These calculated values have been blurred a little, so none is exact.

For the charge-state transition level (+4/+5) referenced to the VBM of C incorporated on the O sublattice adjacent to F incorporated on the O sublattice (C_{O}–F_{O}) in o-HfO2 (Pca2_1) (remark: the host may rearrange around C_O–F_O(+5); C_O–F_O(+5) may not be converged), approximate hybrid DFT (HSE06) yields 2.58 eV.
For the charge-state transition level (0/+1) referenced to the VBM for In incorporated on the Hf sublattice adjacent to Sc incorporated on the Hf sublattice (In_{Hf}–Sc_{Hf}) in m-HfO2 (remark: the host may rearrange around In_Hf–Sc_Hf(+1)), the approximate PBE0 value is 0.68 eV.
In this work, the charge-state transition level (-5/-4) referenced to the VBM for C on Al's site next to Mg on Al's site in alpha-Al2O3 (R-3c) (remark: C_Al–Mg_Al(-4) has rearranged away from the named sites; the host may rearrange around C_Al–Mg_Al(-4); C_Al–Mg_Al(-4) may not be converged; C_Al–Mg_Al(-5) has rearranged away from the named sites; the host may rearrange around C_Al–Mg_Al(-5); some electrons of C_Al–Mg_Al(-5) may be the host's own; C_Al–Mg_Al(-5) may not be converged) at the approximate hybrid DFT (HSE06) level is about 7.99 eV.
With exchange and correlation described by approximate DFT (r2SCAN), the charge-state transition level (-2/-1) referenced to the VBM for La incorporated on the Hf sublattice adjacent to Y incorporated on the Hf sublattice (La_{Hf}–Y_{Hf}) in tetragonal HfSiO4 (I4_1/amd) is 0.42 eV.
What does approximate PBE0 give for the charge-state transition level (-1/+1) referenced to the VBM of F incorporated on the O sublattice (F_{O}) in wurtzite BeO (P6_3mc)? about 7.41 eV.
The approximate DFT (r2SCAN) data give the charge-state transition level (-1/0) referenced to the VBM for Ga incorporated on the Al sublattice adjacent to Zn incorporated on the Al sublattice (Ga_{Al}–Zn_{Al}) in w-AlN as 0.8 eV.
Evaluating the charge-state transition level (+1/+2) referenced to the VBM for an Al monovacancy adjacent to an interstitial H atom (V_{Al}–H_{i}) in corundum (Al2O3) (remark: the host may rearrange around v_Al–H_i(+2); the host may rearrange around v_Al–H_i(+1)) with approximate PBE0 gives about 1.22 eV.
The approximate hybrid DFT (HSE06) prediction for the charge-state transition level (-4/0) referenced to the VBM of C incorporated on the B sublattice adjacent to C incorporated on the B sublattice (C_{B}–C_{B}) in cubic BN (remark: some electrons of C_B–C_B(-4) may be the host's own; C_B–C_B(-4) may not be converged) is 6.29 eV.
For a system consisting of La incorporated on the Zr sublattice adjacent to Si incorporated on the Hf sublattice (La_{Zr}–Si_{Hf}) in monoclinic ordered Hf0.5Zr0.5O2 (Pc, an ordered alloy) (remark: the host may rearrange around La_Zr–Si_Hf(+1)), the approximate hybrid DFT (HSE06) charge-state transition level (0/+1) referenced to the VBM is about 0.89 eV.
Note on Mg incorporated on the Al sublattice adjacent to a La monovacancy (Mg_{Al}–V_{La}) in rhombohedral LaAlO3 (R-3c) (remark: the host may rearrange around Mg_Al–v_La(0)): charge-state transition level (-3/0) referenced to the VBM with approximate DFT (r2SCAN) is about 0.35 eV.
Next is C incorporated on the O sublattice adjacent to C incorporated on the O sublattice (C_{O}–C_{O}) in bixbyite In2O3 (Ia-3) (remark: C_O–C_O(+6) may not be converged; a level of C_O–C_O may be missing), where approximate PBE0 puts the charge-state transition level (+4/+6) referenced to the VBM at about 0.5 eV.
Our approximate DFT (r2SCAN) estimate of the charge-state transition level (+1/+2) referenced to the VBM for P incorporated on the Si sublattice adjacent to an interstitial O atom (P_{Si}–O_{i}) in 4H-SiC (remark: at or just beyond a band edge in HSE06) is 0.15 eV.
